Estimates, from a fitted model

For each compound: ML-estimated C12 [GPa]; ML-estimated Debye θ [K]; ML-estimated enthalpy of formation from the elements [eV per atom]; ML-estimated highest optical phonon frequency [cm⁻¹]
tetragonal Sc$_5$Ge$_4$ (P4$_1$2$_1$2, no. 92) 45.3 390 -0.95 310
SrPdF$_4$ 56 300 -2.86 500
KIn$_2$SiW$_5$Au$_2$ 93 220 0.03 400
Mn$_{2.5}$Ga$_{1.5}$ 63 400 -0.19 270
Mn$_{0.9}$Pd$_{0.1}$ 68 390 -0.10 280
Na$_7$Sc$_2$Br$_{13}$ 11.8 180 -1.89 250
Ag$_{0.99}$Cu$_{0.01}$ 92 230 0.01 170
cubic ordered Cs$_{0.5}$Rb$_{0.5}$Cl (Fm$\bar{3}$m, no. 225) 7.1 150 -2.26 130